Machine-learning estimates, not calculations

1. film of tetragonal FePt (001) on orthorhombic LaRh (001): ML-r²SCAN+rVV10 work of separation 3.3 J/m²
2. film of chalcopyrite MgGeP2 (110) on orthorhombic V2MoO8 (010): ML-r²SCAN+rVV10 work of separation 1.25 J/m²
3. film of tetragonal WSi2 (101) on hexagonal Ru (10-11): ML-r²SCAN+rVV10 work of separation 5.07 J/m²
4. film of tetragonal TiAl3 (101) on tetragonal HfSiS (001): ML-r²SCAN+rVV10 work of separation 1.3 J/m²
5. Pm-3m TiRe(110) on Pnma LaFeO3(100): ML-r²SCAN+rVV10 (remark: this method failed a lab check: work of separation) work of separation 2.92 J/m²
6. film of hexagonal Zr (0001) on rhombohedral KLaTe2 (0001): ML-r²SCAN+rVV10 (remark: this method failed a lab check: work of separation) work of separation 0.47 J/m²
7. Pd (001) on top of Sr-terminated orthorhombic perovskite-structured SrZrO3 (101): ML-r²SCAN+rVV10 (remark: this method failed a lab check: a work of adhesion's change between two substrates) work of separation 1.27 J/m²
8. film of orthorhombic BaNb2O6 (001) on cubic Ge (100): ML-r²SCAN+rVV10 work of separation 1.04 J/m²
9. film of TiO2 (101) [P42/mnm] on trigonal CaMg2Sb2 (10-11): ML-r²SCAN+rVV10 work of separation 0.93 J/m²
10. Cmcm ScSi(111) on Fm-3m Ag(100): ML-r²SCAN+rVV10 work of separation 1.86 J/m²
11. Cmc21 Ge2ON2(110) on Cmce BaSiN2(010): ML-r²SCAN+rVV10 work of separation 1.09 J/m²
12. film of cubic MgAg (100) on hexagonal Tm (10-11): ML-r²SCAN+rVV10 work of separation 2.54 J/m²
13. film of trigonal Zr5Te6 (10-11) on δ-ZnCl2 (010): ML-r²SCAN+rVV10 (remark: this method failed a lab check: work of separation) work of separation 0.66 J/m²
14. film of cubic LaMg2 (100) on cubic Li2Se (110): ML-r²SCAN+rVV10 (remark: this method failed a lab check: work of separation) work of separation 0.74 J/m²
15. film of hexagonal Zr3Al3C5 (0001) on cubic TiRu (110): ML-r²SCAN+rVV10 work of separation 3.3 J/m²
16. film of cubic Laves phase YPt2 (110) on tetragonal ZrSiS (001): ML-r²SCAN+rVV10 work of separation 1.32 J/m²